ML estimates for real and hypothetical materials:

SrFe2O4 (P2_1), O interstitial (O_{i}) | ML-r2SCAN with HSE06 band edges (remark: further charges may be stable) | charge-state transition level (+/0) referenced to the VBM 0.85 eV